# Output of a DFT surrogate for real and hypothetical materials

ML-r2SCAN+rVV10 shifted to the HSE06 gap gives Tl$_{2}$SeS$_{4}$ in P-1 a threshold energy for direct absorption of 10 per micrometer of 2.36 eV.

ML-r2SCAN shifted to the HSE06 gap with spin–orbit coupling predicts that Ba$_{3}$ZnV$_{2}$O$_{9}$ in P-3m1 has a threshold energy for direct absorption of 10 per micrometer of 3.28 eV.

ML-r2SCAN+rVV10 shifted to the HSE06 gap predicts that Hf$_{5}$H$_{10}$N$_{2}$O$_{2}$ in P2$_{1}$/c has a threshold energy for direct absorption of 10 per micrometer of 3.16 eV.

ML-r2SCAN+U shifted to the HSE06 gap predicts that Cs2PuO2Br4 in P-3m1 has a threshold energy for direct absorption of 10 per micrometer of 2.93 eV.